Neural-network predictions for real and hypothetical materials

When BaRuZn2Al in P4/mmm is calculated with ML-r2SCAN, the DOS at E_F is 0.40 per eV per atom. When Ba3Ag7Ga2 in P4/mnc is calculated with ML-r2SCAN, the DOS at E_F is 0.46 per eV per atom. When SrYPdZn in Amm2 is calculated with ML-r2SCAN, the DOS at E_F is 0.65 per eV per atom. When Ti6Al4Ga5 in P4/m is calculated with ML-r2SCAN, the DOS at E_F is 0.51 per eV per atom. When BaCoSi in P1 is calculated with ML-r2SCAN+rVV10, the DOS at E_F is 0.52 per eV per atom. When Y3Cu2Au in Cmmm is calculated with ML-r2SCAN, the DOS at E_F is 0.53 per eV per atom. When HfCo4Ir in F-43m is calculated with ML-r2SCAN, the DOS at E_F is 0.70 per eV per atom. When MoAs2Ir6 in P42/mnm is calculated with ML-r2SCAN, the DOS at E_F is 0.52 per eV per atom.